This document contains no calculations or measurements, only machine-learned estimates of what each named method would give. Some random noise has been added.

For the ZrGe2/Ge(001) heterointerface hosting one In atom in place of a host Ge atom (remark: an idealized interface), we find the ML-r²SCAN interface segregation energy (referenced to the dopant inside the semiconductor, negative if the best interface site attracts it) to be -1.0 eV.
As for one Ga atom in place of a host Si atom placed at the Y-on-Si(110) interface (remark: an idealized interface), the segregation energy with ML-r²SCAN comes out at -0.72 eV.
The energy of segregation (dopant at the optimal interface site minus dopant in the semiconductor) for interstitial Cl placed at the La2Ni3 (relaxed from COD 1540869)-on-Si(110) interface (remark: an idealized interface), according to ML-r²SCAN, is -4.6 eV.
Our ML-r²SCAN estimate of the segregation energy (final minus initial energy as the dopant leaves the semiconductor interior for the best interface site) for an extra Sc atom between lattice sites at the plane of contact between amorphous HfO2 and Si(001) (remark: an idealized interface; a learned potential made the glass) is -4.0 eV.
Within ML-r²SCAN, the segregation energy for interstitial Cu located at the Si(001)/Sc2Pt boundary (remark: an idealized interface) comes to -1.79 eV.
Checked the ML-r²SCAN segregation energy (dopant energy at the best interface site minus that inside the semiconductor) for the Ru interstitial at the SiGe(001) face beneath a layer of LaSi (remark: an idealized interface) and got about -1.9 eV.
With exchange and correlation described by ML-r²SCAN, the segregation energy (dopant energy at the best interface site minus that inside the semiconductor) for the Bi_Ge substitutional defect at the interface that Ge(001) forms with Sc3Si5 (AlB2 type with ordered vacancies) (remark: an idealized interface) is -1.21 eV.
With ML-r²SCAN, the minimum segregation energy (interface minus semiconductor interior, at the most favourable site) for an extra Cl atom between lattice sites where Pt2Si meets SiGe(001) (remark: an idealized interface) is -2.7 eV.
Based on ML-r²SCAN, the interface segregation energy for one Cr atom in an interstitial position at the interface of Si(001) with an overlayer of PdGa5 (remark: an idealized interface) is estimated at about -1.37 eV.
ML-r²SCAN puts the bulk-to-interface transfer energy (dopant energy at the best interface site minus that in the semiconductor) for a single Cr interstitial at the interface that Si(001) forms with Ta2Si (remark: an idealized interface) at about -2.2 eV.
Q: What is the ML-r²SCAN interfacial segregation energy (energy at the preferred interface site, taking the semiconductor interior as zero) for interstitial Sc at an interface site in the Ru/SiGe(001) stack (remark: an idealized interface)? A: -2.22 eV.
We report the ML-r²SCAN interface segregation energy (lowest-energy interface site minus semiconductor bulk site) for one Zr atom in an interstitial position at the buried interface of CaSi-covered Si(110) (remark: an idealized interface) as -0.7 eV.
As for interstitial H at the buried interface of Rh (fcc)-covered SiGe(001) (remark: an idealized interface), the segregation energy (minimum dopant energy over interface sites minus its energy within the semiconductor) with ML-r²SCAN comes out at -1.12 eV.
The ML-r²SCAN result for the solute segregation energy (energy with the dopant at its preferred interface site less that with it in the semiconductor) of a substitutional Ga atom located at the Si(111)/Ni3Sn4 boundary (remark: an idealized interface) is about -0.63 eV.
ML-r²SCAN puts the segregation energy (energy change on moving the dopant from inside the semiconductor to its most stable interface site) for an interstitial Nb atom in the interfacial region of Ti2Pd3 (relaxed from COD 1522188)/SiGe(001) (remark: an idealized interface) at -1.8 eV.
System: the Er3Si5/Si(110) interface with the Ge-on-Si substitution (remark: an idealized interface); functional: ML-r²SCAN; minimum segregation energy (interface minus semiconductor interior, at the most favourable site): about -0.64 eV.
If you need the dopant segregation energy (positive if the dopant prefers the semiconductor interior to every interface site) for an extra B atom between lattice sites at the interface of amorphous ScTaO4 on Si(001) (remark: an idealized interface; a learned potential made the glass), ML-r²SCAN gives -3.45 eV.
The segregation energy (dopant energy at the best interface site minus that inside the semiconductor) for Be on a host lattice site at the Si(111) face beneath a layer of CoSi (FeSi type) (remark: an idealized interface), according to ML-r²SCAN, is about -2.2 eV.
